Machine-learning estimates, not calculations

When the Ni_Zr-Ta_Zr complex in monoclinic zirconium dioxide is calculated with surrogate HSE06 (remark: shallow levels aren't counted), the (-2/-3) charge transition level above the VBM is 5.05 eV.
When the Re_Hf-H_i complex in ferroelectric orthorhombic hafnia is calculated with ML-HSE06 (remark: shallow levels aren't counted), the (+3/+2) charge transition level above the VBM is 2.47 eV.
We ran estimated HSE06 on the Ti_Al-Be_i complex in alpha-aluminum oxide (remark: shallow levels aren't counted) and found that its (0/-1) charge transition level above the VBM is 6.53 eV.